This document contains no calculations or measurements, only machine-learned estimates of what each named method would give. Some random noise has been added.

Estimated bulk-to-interface transfer energy (dopant energy at the best interface site minus that in the semiconductor) for the Cl interstitial located at the SiGe3(001)/Y0.9Hf0.1O1.55 boundary (remark: an idealized interface; a learned potential made the glass) (ML-predicted r2SCAN): about -3.6 eV.
For the Pd interstitial at the junction of Nb2Se3 and Si(110) (remark: an idealized interface), we find the ML-predicted r2SCAN best-site segregation energy (interface minus semiconductor interior) to be -1.44 eV.
ML-predicted r2SCAN segregation energy (energy change on moving the dopant from inside the semiconductor to its most stable interface site) for the Hf_i defect at the buried interface of ZrGe-covered Si(111) (remark: an idealized interface): -1.7 eV.
Using ML-predicted r2SCAN, we find that the best-site segregation energy (interface minus semiconductor interior) for the S_Si substitutional defect at the Si(110) face beneath a layer of TaB2 (AlB2 type) (remark: an idealized interface) is about -3.4 eV.
What does ML-predicted r2SCAN give for the interfacial segregation energy of a substitutional C atom at the plane of contact between Hf2Pd and Si(100) (remark: an idealized interface)? -2.1 eV.
In the ML-predicted r2SCAN description of one Se atom in place of a host Ge atom at the interface of Sr (fcc) on Ge(111) (remark: an idealized interface), the bulk-to-interface segregation energy is -1.5 eV.
ML-predicted r2SCAN | substitutional C on the Si site at the buried interface of Hf5Ga3-covered Si(100) (remark: an idealized interface) | interfacial segregation energy | -0.88 eV
The ML-predicted r2SCAN solute segregation energy (energy with the dopant at its preferred interface site less that with it in the semiconductor) for substitutional Be on the Si site where Na meets Si(100) (remark: an idealized interface) is -1.3 eV.
